ML-r2SCAN+rVV10 predicts that a film of WSi2(001) (I4/mmm) on BaPd(010) (Cmcm) (remark: this method failed a lab check) has an ideal work of separation of 1.70 J m⁻². ML-r²SCAN predicts that Ga2PtCa5 [No. 140] has a resistivity ρ at 300 K of 74 micro-ohm cm. ML-r²SCAN gives KGd2InGe4O13 [P21/c] a hole mass of 12.8 mₑ. ML-r²SCAN predicts that neutral V(P) in RuCrP2 [No. 36] (P-rich) has a formation enthalpy of 2.38 eV. ML-r2SCAN with HSE06's shift predicts that amorphous Na32Al32Ni25Si11 oxide (remark: a learned potential made the glass; this method failed a lab check) has an estimated Tauc gap of 4.51 eV. ML-r2SCAN+U predicts that the (001) face of wolframite nickel(II) tungstate (from the bulk band edges) has an ionization energy of 7.41 eV. ML-r²SCAN gives MgCu2 deposited on AlN(000-1) an interface energy of 1.73 J m⁻². ML-r²SCAN predicts that amorphous SiO2/HfO2 with a mixed-oxide dipole layer (75% Ac, 25% Ba) (remark: a learned potential made the glass; this method failed a lab check; the HfO2 is largely crystalline) has a V_th shift of -0.826 V.